Machine-learning estimates, not calculations

ML-estimated r²SCAN+rVV10 predicts that the hexagonal Ru7B3(11-20)/fcc Pt(110) interface has a work of separation per unit area of 4.46 J m-2.
ML-estimated r²SCAN+rVV10 gives P42/mnm V8N(110) on Fm-3m YSb(100) a work of separation per unit area of 2.62 J m-2.